Within ML-r2SCAN+rVV10 with HSE06 band edges, P63/mcm Zr5Al3C(0001) on R-3m MgAl2Se4(0001) (remark: this method failed a lab check) is found to have an electron barrier of 0.2 eV.
cubic barium sulfide (100) with a cubic copper niobium selenide (110) overlayer was studied in ML-r2SCAN+rVV10 with HSE06 band edges, where its valence offset (film less substrate) equals 0.6 eV.
Within ML-HSE06, La₄C₃ (I4̄3d) is found to have an electronic permittivity of 14.
the L21 Co₂FeAl(100)/cubic zinc sulfide (100) contact was studied in ML-r2SCAN+rVV10 with HSE06 band edges (remark: this method failed a lab check), where its electron barrier equals 1.8 eV.
Within ML-r2SCAN, Te₇₁Ti₁₉S₁₀ glass (remark: a learned potential made the glass) is found to have a static dielectric constant of 30.
Within ML-r2SCAN with HSE06's shift, amorphous As33Hf23Te44 (remark: a learned potential made the glass; this method failed a lab check) is found to have an estimated Tauc gap of 1.1 eV.
Within ML-r2SCAN+rVV10, Se₃₈Sc₃₂Te₃₀ glass (remark: a learned potential made the glass) is found to have a density of 4.7 g/cm³.
Within ML-r2SCAN+rVV10, orthorhombic Bi₂TeO₆(010) deposited on hexagonal cadmium selenide (101̄0) (remark: this method failed a lab check) is found to have a work of separation of 0.8 J/m².
The (010) surface of ScHfGe₂ (Amm2) was studied in ML-r2SCAN, where its surface energy equals 1.3 J/m².
amorphous As89Al11 oxide was studied in ML-r2SCAN (remark: a learned potential made the glass), where its estimated gap with tail states equals 3.3 eV.
HoAl₃(CO₃)₃(OH)₃ (P2₁/m) was studied in ML-GW (G₀W₀@r2SCAN) (remark: 4f levels left out), where its estimated band gap equals 5.9 eV.
Ag2PS5 (Cm) was studied in ML-r2SCAN+rVV10, where its shear modulus equals 11 GPa.
The (210) surface of K₂AgCl₅·H₂O (Pnma) (from the bulk band edges) was studied in ML-r2SCAN, where its ionization potential equals 6.4 eV.
Cs2Mg2InCl7 (I4/mmm) was studied in ML-r2SCAN+rVV10, where its formation energy equals -2.1 eV per atom.
Within ML-r2SCAN and r2SCAN+rVV10, Ge₂CS₄ (P2₁/c) is found to have an electronic permittivity of 6.1.
Within ML-r2SCAN, NaBaGdGe₂O₇ (P2₁/m) is found to have an electronic permittivity of 3.2.